Surrogate-model predictions

P-421c Pd4S(001) on Pnma Cr3C(011); ML-r2SCAN+rVV10; work of separation (WoS) 4.45 J m-2
ScGe (111) (Cmcm) covered by Nb$_{3}$Te$_{4}$ (10$\bar{1}$0) (P6$_{3}$/m); ML-r2SCAN+rVV10; work of separation (WoS) 1.28 J m-2
Ta$_{3}$N$_{5}$ (001) (Cmcm) covered by PtTe$_{2}$ (0001) (P$\bar{3}$m1); ML-r2SCAN+rVV10 (remark: this method failed a lab check: work of separation); work of separation (WoS) 0.69 J m-2
Pm-3m Ti3AlN(100) on P42/mnm MoO2(100); ML-r2SCAN+rVV10; work of separation (WoS) 2.87 J m-2
I4/mmm NbGa3(112) on Pm-3m K3OI(100); ML-r2SCAN+rVV10 (remark: this method failed a lab check: work of separation); work of separation (WoS) 1.84 J m-2
Ba$_{2}$CaWO$_{6}$ (110) (I4/m) covered by TiAlN$_{2}$ (001) (P4/mmm) [rock salt (100)]; ML-r2SCAN+rVV10 (remark: this method failed a lab check: work of separation); work of separation (WoS) 2.95 J m-2
Fd-3m ZrW2(110) on Pnma SrRuO3(010); ML-r2SCAN+rVV10; work of separation (WoS) 4.77 J m-2
BaSe (100) (Fm$\bar{3}$m) covered by Nb$_{3}$Te (100) (Pm$\bar{3}$n); ML-r2SCAN+rVV10 (remark: this method failed a lab check: work of separation); work of separation (WoS) 1.03 J m-2
ZrGeO$_{4}$ (001) (I4$_{1}$/a) covered by Ba$_{3}$SnO (100) (Pm$\bar{3}$m); ML-r2SCAN+rVV10 (remark: this method failed a lab check: work of separation); work of separation (WoS) 1.59 J m-2
Fm-3m ScSb(100) on F-43m LiAlSi(100); ML-r2SCAN+rVV10 (remark: this method failed a lab check: work of separation); work of separation (WoS) 1.64 J m-2
Nd$_{2}$O$_{2}$Se (01$\bar{1}$1) (P$\bar{3}$m1) covered by BaMg$_{2}$Sb$_{2}$ (10$\bar{1}$1) (P$\bar{3}$m1); ML-r2SCAN+rVV10; work of separation (WoS) 0.69 J m-2
K$_{2}$O (111) (Fm$\bar{3}$m) covered by TiS$_{2}$ (0001) (P$\bar{3}$m1); ML-r2SCAN+rVV10; work of separation (WoS) 0.53 J m-2
Sr$_{3}$GaN$_{3}$ (0001) (P6$_{3}$/m) covered by Au (111) (Fm$\bar{3}$m); ML-r2SCAN+rVV10 (remark: this method failed a lab check: work of separation); work of separation (WoS) 1.37 J m-2
TiSi$_{2}$ (010) (Fddd) covered by BaNbO$_{3}$ (100) (Pm$\bar{3}$m); ML-r2SCAN+rVV10; work of separation (WoS) 1.94 J m-2
ZnGa$_{2}$O$_{4}$ (100) (Fd$\bar{3}$m) covered by CrN (100) (Fm$\bar{3}$m); ML-r2SCAN+rVV10; work of separation (WoS) 2.16 J m-2
Pd (111)/LaOCl (001) (matlockite type); ML-r2SCAN+rVV10 (remark: this method failed a lab check: a work of adhesion's change between two substrates); interfacial cleavage energy 0.72 J m-2
IrF$_{3}$ (10$\bar{1}$1) (R$\bar{3}$c) covered by Ti$_{5}$Si$_{4}$ (001) (P4$_{1}$2$_{1}$2); ML-r2SCAN+rVV10 (remark: this method failed a lab check: work of separation); work of separation (WoS) 4.46 J m-2
Bi$_{2}$O$_{3}$ (010) (P2$_{1}$/c) covered by MgSiN$_{2}$ (010) (Pna2$_{1}$); ML-r2SCAN+rVV10; work of separation (WoS) 0.85 J m-2
Sc (0001)/Y-terminated YB$_{2}$ (0001) (aluminium diboride type); ML-r2SCAN+rVV10 (remark: this method has passed no lab check, and failed one on pairs that react); interfacial cleavage energy 2.28 J m-2
Au (001)/CoSi$_{2}$ (111) (fluorite type); ML-r2SCAN+rVV10 (remark: this method has passed no lab check, and failed one on pairs that react); interfacial cleavage energy 2.69 J m-2
ZnIn$_{2}$Te$_{4}$ (100) (I$\bar{4}$) covered by BaNbO$_{3}$ (100) (Pm$\bar{3}$m); ML-r2SCAN+rVV10 (remark: this method failed a lab check: work of separation); work of separation (WoS) 0.95 J m-2
Hf$_{3}$Si$_{2}$ (110) (P4/mbm) covered by TiSi (001) (Pnma); ML-r2SCAN+rVV10; work of separation (WoS) 3.72 J m-2
Nb$_{2}$GaC (0001) (P6$_{3}$/mmc) covered by PrHg (111) (Pm$\bar{3}$m); ML-r2SCAN+rVV10; work of separation (WoS) 2.83 J m-2
FeP$_{2}$ (001) (Pnnm) covered by SrAg$_{5}$ (11$\bar{2}$1) (P6/mmm); ML-r2SCAN+rVV10 (remark: this method failed a lab check: work of separation); work of separation (WoS) 2.04 J m-2